Compound & Space group & Theory & Result \\
\hline
LiSSe$_{3}$Tl & P2$_{1}$/m & ML-r²SCAN & hydrostatic bulk modulus 24 GPa \\
Au$_{2}$F$_{8}$Ra & P2$_{1}$/c & ML-r²SCAN & highest polar longitudinal frequency 645 cm-1 \\
InPdV & F$\bar{4}$3m & ML-r²SCAN & largest longitudinal e 0.75 C/m² \\
Rh$_{3}$Si$_{7}$Y & R$\bar{3}$c & ML-r²SCAN & colour CIELAB (L*) 75.8 \\